However they are worded, all statements below give machine-learned estimates of the named method's results, not calculations or measurements. Some random noise has been added.

The total association energy (energy released when the vacancy and all dopants come together, all species neutral) obtained with ML-predicted HSE06 for a complex of one vacancy and two C and two Bi on adjoining lattice sites in Si (Fd-3m) is 4.6 eV.
For the dopant segregation energy (best interface site relative to the semiconductor interior, negative if the interface is preferred) of a single Cu interstitial in the interfacial region of Pd/SiGe(001) (remark: an idealized interface), ML-predicted r2SCAN yields -1.9 eV.
Estimated cumulative binding energy for the vacancy-centred S2V cluster in Ge (Fd-3m) (remark: all defects neutral) (ML-predicted HSE06): 4.51 eV.
In ML-predicted HSE06, the binding energy (separated minus paired, all defects neutral) associated with the 1NN complex of Mo at a site normally held by Al with the Nb interstitial in Al2O3 (C2/m) is 3.2 eV.
The ML-predicted r2SCAN segregation energy (dopant energy at the best interface site minus that inside the semiconductor) for a single H interstitial at the Ni2Ge (Co2Si type)/Ge(110) interface (remark: an idealized interface) is -1.2 eV.
In the ML-predicted r2SCAN description of an interstitial F atom at the buried interface of CaPb3-covered Si(001) (remark: an idealized interface), the dopant segregation energy (best interface site relative to the semiconductor interior, negative if the interface is preferred) is -3.2 eV.
Within ML-predicted HSE06, the pair binding energy (energy of the isolated neutral defects minus that of the neutral pair) for a defect pair in zinc-blende AlAs with Bi substituting for Al next to an extra H atom between lattice sites comes to 0.9 eV.
Within ML-predicted r2SCAN, the energy of segregation (dopant at the optimal interface site minus dopant in the semiconductor) for As on the Si sublattice at the junction of Pd5B2 and Si(001) (remark: an idealized interface) comes to about -1.3 eV.
For the neutral-pair binding energy of Sr substituting for Ge adjacent to the Sb_Ge substitutional defect in germanium, ML-predicted HSE06 yields about 1.5 eV.
We consider the In-on-Zr substitution in the first coordination shell of one Ag atom in an interstitial position in HfZrO4 (Pc), for which the ML-predicted HSE06 binding energy (neutral pair relative to its separate neutral parts, positive if bound) is 4.8 eV.
The table lists the ML-predicted HSE06 neutral-pair binding energy for interstitial Ta paired with a single Br atom replacing N at nearest-neighbour distance in cubic BN as about 0.4 eV.
Result for substitutional Hf on the Si site as a nearest neighbour of a single Ni atom replacing Si in SiGe (F-43m), ML-predicted HSE06 level, neutral complex binding energy: 0.9 eV.
The ML-predicted r2SCAN data give the segregation energy (best interface site versus semiconductor bulk, negative values favour pile-up) for Sn on the Si sublattice at the SiGe(110) face beneath a layer of Al (fcc) (remark: an idealized interface) as about -0.25 eV.
Entry for an overlayer of Cr(110) on B-ended aluminium diboride-type ScB2(11-21) with 1.1e15 N atoms per square centimetre at the buried interface (remark: not checked against measurements): ML-predicted r2SCAN relaxed separation work (lower of the values for leaving the impurity on the film or on the substrate) = 3.6 J/m².
The entry for a defect pair in wurtzite BeO with an interstitial Nb atom next to As at a site normally held by Be records the ML-predicted HSE06 neutral-state binding energy as 2.8 eV.
The table lists the ML-predicted HSE06 total binding energy for the Se2SV complex in germanium (remark: all defects neutral) as about 6.7 eV.
With exchange and correlation described by ML-predicted r2SCAN+rVV10, the separation energy per unit area (after relaxation, impurity kept on the side that minimizes the energy) for an interface holding 8.2 atoms of H per square nanometre between Na(110) and CrB-type TaB(111) (remark: this method has passed no lab check, and failed one on pairs that react) is 1.4 J/m2.
Applied to F at an interstitial site at the boundary between Si(001) and a film of Mo (bcc) (remark: an idealized interface), ML-predicted r2SCAN gives the interfacial segregation energy as -1.4 eV.
